Task: estimate the ML-r²SCAN+rVV10 result for Sr₂Tl₄Sb₃Br₁₁ (Pbam, #55).
Answer: bulk modulus B0 19.4 GPa

Q: What does ML-r²SCAN+rVV10 with HSE06 band edges give for a Ti₂AlC(0001) contact to Ba₂OTe(001) (remark: this method failed a lab check)?
A: The electron injection barrier is -0.20 eV.

Q: What does ML-r²SCAN with HSE06's shift give for amorphous Ta84Sr16 oxide (remark: a learned potential made the glass; this method failed a lab check)?
A: The predicted Tauc gap energy ET is 4.72 eV.

Q: What does ML-r²SCAN+rVV10 give for C₁₂H₁₂N₄NiO₄ (Fddd, #70)?
A: The predicted Eg is 2.16 eV.

Task: estimate the ML-r²SCAN+rVV10 result for a-Ca₀.₅₅Ti₀.₄₅O₁.₄₅ (remark: a learned potential made the glass).
Answer: modulus of elasticity 86 GPa

Task: estimate the ML-r²SCAN+rVV10 with HSE06 band edges result for an In-on-Mg antisite in Mg₅InAgS₇ (P1̄, #2) (remark: further charges may be stable).
Answer: E(+/0) - E_VBM 2.10 eV

Task: estimate the ML-r²SCAN+rVV10 result for the (100) Ca₂(O₂)F₂ surface (P2₁/m, #11).
Answer: IP 5.47 eV

Task: estimate the ML-r²SCAN result for Ni2Pt6P (P4/nmm).
Answer: predicted Eg 0.00 eV

Task: estimate the ML-r²SCAN result for a neutral Ni monovacancy in Ta₃Ni₄Pt₂ (I4/mmm, #139) (Ni-rich).
Answer: defect formation enthalpy ΔHf 1.73 eV

Q: What does ML-r²SCAN give for KBi₃Ti₂Nb₂O₁₂ (P4̄m2, #115)?
A: The elastic shear modulus is 64 GPa.

Task: estimate the ML-GGA-PBEsol result for Pb₃B₄ (P4̄, #81).
Answer: bulk resistivity at room temperature 21.4 micro-ohm cm

Q: What does ML-r²SCAN+rVV10 give for TaSe₂/monolayer PtTe₂?
A: The unrelaxed interfacial cleavage energy is 0.34 J/m2.

Q: What does ML-r²SCAN give for La4RhSn3 (Pmm2)?
A: The predicted Eg is 0.00 eV.

Task: estimate the ML-r²SCAN+rVV10 result for Nb(110)/monolayer ZrNCl.
Answer: unrelaxed interfacial cleavage energy 0.78 J/m2

Q: What does ML-r²SCAN give for amorphous ZrO₂ with a largely disordered SrTa overlayer, interfacial oxygen 2 nm⁻² (remark: a learned potential made the glass; this method failed a lab check)?
A: The WF_eff is 3.45 eV.

Task: estimate the ML-GGA-PBEsol result for Ta3VCo2N (I4/mmm).
Answer: bulk resistivity at room temperature 84 micro-ohm cm